| compound | method | specific interfacial energy [J m⁻²] |
|---|---|---|
| Ti2N on AlGaN2(000-1) | ML-DFT (r2SCAN) | -0.10 |
| La2Sb/Si(110) stack | ML-DFT (r2SCAN) | 0.01 |
| Pd3Pb/BP(110) stack | ML-DFT (r2SCAN) | 1.18 |
| Pd2Ga/Ge(111) stack | ML-DFT (r2SCAN) | 0.51 |
| ZrMo2 on AlGaSb2(001) | ML-DFT (r2SCAN) | 0.38 |
| Cd/GaP(100) stack | ML-DFT (r2SCAN) | 0.70 |
| ZrRu/Si(100) stack | ML-DFT (r2SCAN) | 0.55 |
| TiAl on β-Ga2O3(100) | ML-DFT (r2SCAN) | -2.93 |
| RhPb/AlP(001) stack | ML-DFT (r2SCAN) | 0.62 |
| Cr3Si/AlP(110) stack | ML-DFT (r2SCAN) | 2.08 |
| V3Si/InAs(100) stack | ML-DFT (r2SCAN) | 0.80 |
| TiCu2Al/4H-SiC(0001) stack | ML-DFT (r2SCAN) | 1.96 |
| TiRu/6H-SiC(000-1) stack | ML-DFT (r2SCAN) | 2.38 |
| Ta2Ni/BeTe(001) stack | ML-DFT (r2SCAN) | 1.22 |
| Ga on BP(001) | ML-DFT (r2SCAN) | 0.91 |
| GdB6/Si(110) stack | ML-DFT (r2SCAN) | 1.34 |